Estimated by a model fitted to DFT

ML-predicted r²SCAN+rVV10 run on Pm-3m SrHg(110)/Amm2 KNbO3(100) interface (remark: this method failed a lab check: work of separation) finished: work of separation W_sep = 1.11 J m⁻²
ML-predicted r²SCAN+rVV10 run on P4/mbm Ta3B2(111)/Pnma Ni2Si(101) interface finished: work of separation W_sep = 4.81 J m⁻²
ML-predicted r²SCAN+rVV10 run on P41212 Ti5Si4(001)/Fm-3m RbH(100) interface (remark: this method failed a lab check: work of separation) finished: work of separation W_sep = 1.08 J m⁻²
ML-predicted r²SCAN+rVV10 run on Pmmn Ag3Sn(001) on R-3m KDyS2(10-11) (remark: this method failed a lab check: work of separation) finished: work of separation W_sep = 0.63 J m⁻²
ML-predicted r²SCAN+rVV10 run on P6/mmm YB2(10-11)/F-43m YPtSb(110) interface (remark: this method failed a lab check: work of separation) finished: work of separation W_sep = 1.97 J m⁻²
ML-predicted r²SCAN+rVV10 run on Pm-3m YPd3(100) on P42/mnm MgTa2O6(100) (remark: this method failed a lab check: work of separation) finished: work of separation W_sep = 1.42 J m⁻²
ML-predicted r²SCAN+rVV10 run on Fm-3m HfB12(111)/P42/mnm RuO2(101) interface finished: work of separation W_sep = 4.1 J m⁻²
ML-predicted r²SCAN+rVV10 run on P4/mmm TiAl(110) on Pm-3m TmAu(100) finished: work of separation W_sep = 2.82 J m⁻²
ML-predicted r²SCAN+rVV10 run on I4/mmm WSi2(110) on Fm-3m NaF(100) (remark: this method failed a lab check: work of separation) finished: work of separation W_sep = 0.56 J m⁻²
ML-predicted r²SCAN+rVV10 run on Fm-3m Pd(110)/Fddd TiSi2(001) interface finished: work of separation W_sep = 4.24 J m⁻²
ML-predicted r²SCAN+rVV10 run on Pm-3m NiAl(111)/Pmmn RuB2(110) interface finished: work of separation W_sep = 3.68 J m⁻²
ML-predicted r²SCAN+rVV10 run on Pca21 ZrO2(210)/Fm-3m K2S(110) interface finished: work of separation W_sep = 1.12 J m⁻²
ML-predicted r²SCAN+rVV10 run on I41/a SrZnF4(112)/Fm-3m Na2O(111) interface finished: work of separation W_sep = 0.59 J m⁻²
ML-predicted r²SCAN+rVV10 run on Fm-3m Ir2P(100) on Pm-3m HfIr3(111) finished: work of separation W_sep = 5.33 J m⁻²
ML-predicted r²SCAN+rVV10 run on P63/mcm Zr5Al3C(0001)/Fm-3m Ir(111) interface finished: work of separation W_sep = 5.08 J m⁻²
ML-predicted r²SCAN+rVV10 run on Ir(001) on Sn-ended CaSnO3(010) (orthorhombic perovskite structure) (remark: this method failed a lab check: a work of adhesion's change between two substrates) finished: work of separation W_sep = 2.59 J m⁻²
ML-predicted r²SCAN+rVV10 run on Pnma Ir2Si(100) on I41/a SrWO4(001) (remark: this method failed a lab check: work of separation) finished: work of separation W_sep = 0.97 J m⁻²
ML-predicted r²SCAN+rVV10 run on Ti(0001)/N-terminated Ta2N(0001) (ε-Fe2N type) interface (remark: this method has passed no lab check, and failed one on pairs that react) finished: work of separation W_sep = 5.63 J m⁻²
ML-predicted r²SCAN+rVV10 run on Fm-3m Ca(111)/P-3m1 TiSe2(0001) interface finished: work of separation W_sep = 2.01 J m⁻²
ML-predicted r²SCAN+rVV10 run on In(101)/B-terminated ScB2(0001) (aluminium diboride type) interface (remark: this method has passed no lab check, and failed one on pairs that react) finished: work of separation W_sep = 2.41 J m⁻²
ML-predicted r²SCAN+rVV10 run on Fm-3m Al(100) on I-42m Cu2CdGeTe4(103) (remark: this method failed a lab check: work of separation) finished: work of separation W_sep = 1.01 J m⁻²
ML-predicted r²SCAN+rVV10 run on Pm-3m ErMg(110) on Fd-3m LaNi2(110) finished: work of separation W_sep = 2.69 J m⁻²
ML-predicted r²SCAN+rVV10 run on Fm-3m Pt(110) on P63/mmc Zn(0001) finished: work of separation W_sep = 4.12 J m⁻²
ML-predicted r²SCAN+rVV10 run on P63/mmc Mg(0001)/P-3m1 BaMg2Bi2(0001) interface (remark: this method failed a lab check: work of separation) finished: work of separation W_sep = 0.74 J m⁻²
ML-predicted r²SCAN+rVV10 run on P21/c Co2Al9(101)/Pm-3m Na3OCl(110) interface (remark: this method failed a lab check: work of separation) finished: work of separation W_sep = 1.29 J m⁻²
ML-predicted r²SCAN+rVV10 run on Fm-3m PrH2(111)/Cmcm SrSn(010) interface finished: work of separation W_sep = 0.66 J m⁻²
ML-predicted r²SCAN+rVV10 run on Fm-3m ThN(100)/R3m KBrO3(11-20) interface (remark: this method failed a lab check: work of separation) finished: work of separation W_sep = 6.47 J m⁻²
ML-predicted r²SCAN+rVV10 run on I-4 ZnAl2Te4(100)/F-43m CdSe(100) interface finished: work of separation W_sep = 1.51 J m⁻²
ML-predicted r²SCAN+rVV10 run on I4/mmm Pt2Si(101)/P21/c La2SiO5(100) interface (remark: this method failed a lab check: work of separation) finished: work of separation W_sep = 1.04 J m⁻²
ML-predicted r²SCAN+rVV10 run on I41/a SrZnF4(001) on I41/a SrWO4(001) finished: work of separation W_sep = 1.39 J m⁻²
ML-predicted r²SCAN+rVV10 run on Fm-3m Pb(110)/P6/mmm TiB2(10-11) interface finished: work of separation W_sep = 1.49 J m⁻²
ML-predicted r²SCAN+rVV10 run on Cmcm CaTi2O4(021)/P63/mmc Ti2GaC(0001) interface finished: work of separation W_sep = 3.47 J m⁻²